Estimates, from a fitted model

For each compound: ML-estimated volume per atom [Å³/atom]; ML-estimated Young's modulus [GPa]
Mn$_{0.8}$Co$_{2.2}$O$_{4}$: 9.99 161
KGaSi2O6: 12.82 120
RbPH2SO3: 15.38 26.4
LiCeTiO$_{4}$: 11.96 168
B$_{0.059}$Ga$_{0.926}$Sn$_{0.0142}$Mg$_{0.0008}$: 18.21 75
Nd$_{3}$InFeO$_{6}$: 14.42 132
YbSbAu$_{2}$: 21.5 71
Ce3Ga: 28.4 53
CrH3(LiO2)3: 10.44 43.3
SiGaBiO$_{5}$: 12.44 139
Ba2FeLaO6: 15.17 125
CdH$_{4}$Si$_{6}$S$_{2}$O$_{4}$: 17.41 34.5
KYbP$_{2}$O$_{6.86}$S$_{0.14}$: 14.57 80
Li3AuI3O2F: 20.9 29.1
monoclinic Na$_{2}$Ca$_{2}$Ti$_{2}$PO$_{4}$F$_{9}$ [P2$_{1}$/c]: 13.47 72
LuP2H2CO6 [C2/m, monoclinic]: 12.32 59